Surrogate-model predictions

We ran ML-r2SCAN on Sn_Si + V_Si complex in charge state +4 in SiC (3C) and found that its hopping barrier for long-range diffusion is 6.32 eV. When mobile interstitial Nb [0] in zinc-blende GaAs is calculated with ML-estimated r2SCAN, the long-range migration barrier is 1.55 eV. When diffusing S interstitials carrying total charge +2 in YOF (rhombohedral) is calculated with surrogate HSE06, the rate-limiting migration barrier is 1.59 eV. We ran surrogate r2SCAN on strontium hopping via vacancies in InP (F-43m) (zinc-blende, on In's site, paired with a vacancy of In, charge -4) and found that its migration barrier is 2.09 eV. We ran surrogate HSE06 on vacancy-mediated Sr_Zr (V_Zr partner) in the -6 charge state in tetragonal ZrO2 and found that its hopping barrier for long-range diffusion is 2.98 eV. When Y_Ti + V_Ti complex, q = -5 in TiO2 (I41/amd) (anatase) is calculated with surrogate HSE06, the migration barrier is 2.33 eV. We ran estimated HSE06 on N on interstitial sites with charge -3 in Y3Al5O12 (garnet) and found that its migration barrier is 1.5 eV. We ran ML-predicted r2SCAN on migration of interstitial silicon in ZnS (F-43m) (zinc-blende, charge 0) and found that its long-range migration barrier is 0.81 eV. When Fe_N–V_N pair in ZrN (rock-salt) is calculated with ML-estimated r2SCAN, the kinetic barrier to long-range diffusion is 3.83 eV. When interstitially diffusing Zr in charge state +2 in Sc2O3 (Ia-3) (bixbyite) is calculated with ML-estimated r2SCAN, the diffusion barrier is 2.06 eV. When Ti(C) diffusing via V(C), q = +1 in C (diamond-cubic) is calculated with ML-r2SCAN, the migration barrier is 8.78 eV. When Ru migration by the interstitial mechanism in HfO2 (Pca21) (polar orthorhombic, charge +3) is calculated with ML-estimated r2SCAN, the activation energy for migration is 3.19 eV. When Si-site C with an adjacent Si vacancy in TiSi2 (C54) is calculated with ML-r2SCAN, the migration barrier is 1.04 eV. When Te_O bound to a nearest-neighbour O vacancy [+2] in rutile SnO2 is calculated with estimated r2SCAN, the energy barrier for diffusion (excluding formation) is 2.66 eV. We ran surrogate r2SCAN on migration of interstitial Si in GaP (F-43m) (zinc-blende, charge +4) and found that its activation energy for migration is 2 eV. When Pd_i carrying total charge 0 in Ga2O3 (β-phase) is calculated with ML-estimated HSE06, the migration barrier is 0.32 eV.